Estimated by a model fitted to DFT

ML-estimated r2SCAN+rVV10 run on CoAl(110) (Pm3̄m) grown on Pd₃Te₂(010) (Cmcm) finished: work of separation per unit area = 2.6 J m⁻²
ML-estimated r2SCAN+rVV10 run on Fm-3m Co2MnGa(110) on Fm-3m ScAs(100) finished: work of separation per unit area = 2.3 J m⁻²
ML-estimated r2SCAN+rVV10 run on Ta₅B₆(010) (Cmmm) grown on Tc(0001) (P6₃/mmc) finished: work of separation per unit area = 5.91 J m⁻²
ML-estimated r2SCAN+rVV10 run on Nb₃Ge(100) (Pm3̄n) grown on Cu₂ZnSiTe₄(001) (I4̄2m) (remark: this method failed a lab check: work of separation) finished: work of separation per unit area = 2.26 J m⁻²
ML-estimated r2SCAN+rVV10 run on ZrIr₃(111) (Pm3̄m) grown on Ca₃BN₃(110) (P4/mmm) (remark: this method failed a lab check: work of separation) finished: work of separation per unit area = 2.14 J m⁻²
ML-estimated r2SCAN+rVV10 run on Fm-3m Co(111) on R-3m RbDyS2(10-14) (remark: this method failed a lab check: work of separation) finished: work of separation per unit area = 1.58 J m⁻²
ML-estimated r2SCAN+rVV10 run on TiRu(111) (Pm3̄m) grown on Pd₃Sn(111) (Pm3̄m) finished: work of separation per unit area = 3.56 J m⁻²
ML-estimated r2SCAN+rVV10 run on Gd₂BiO₂(001) (I4/mmm) grown on Cu₃NbSe₄(110) (P4̄3m) (remark: this method failed a lab check: work of separation) finished: work of separation per unit area = 1.75 J m⁻²
ML-estimated r2SCAN+rVV10 run on Yb(111) (Fm3̄m) grown on Mo(110) (Im3̄m) finished: work of separation per unit area = 2.81 J m⁻²
ML-estimated r2SCAN+rVV10 run on I4/mcm Co2B(101) on Fm-3m CeO2(111) (remark: this method failed a lab check: work of separation) finished: work of separation per unit area = 1.87 J m⁻²
ML-estimated r2SCAN+rVV10 run on C2/m Al2O3(100) on Pnma BeAl2O4(100) finished: work of separation per unit area = 1.64 J m⁻²
ML-estimated r2SCAN+rVV10 run on MoP(0001) (P6̄m2) grown on MgB₂(101̄1) (P6/mmm) finished: work of separation per unit area = 4.59 J m⁻²